Surrogate-model predictions

| Compound | Space group | Case | Functional | Remark | Result |
|---|---|---|---|---|---|
| HfZrO4 | Pc | F on O's site next to Re on Zr's site, an ordered alloy | estimated HSE | shallow levels aren't counted | transition level ε(−1/−2) measured down from the CBM 0.67 eV |
| ferroelectric orthorhombic hafnium(IV) oxide | - | complex formed by nitrogen on the oxygen site and calcium on the hafnium site | ML-estimated HSE | shallow levels aren't counted | transition level ε(+3/+2) measured down from the CBM 4.6 eV |